Predictions of a model fitted to DFT

P-3m1 BaMg2P2(0001) on P-3m1 SrMg2N2(0001) by ML-r2SCAN+rVV10 (remark: this method failed a lab check) → work of separation per unit area 1.23 J/m^2
hexagonal Mg(10-10)/rhombohedral ZnSnO$_{3}$(11-20) stack by ML-r2SCAN+rVV10 (remark: this method failed a lab check) → work of separation per unit area 2.96 J/m^2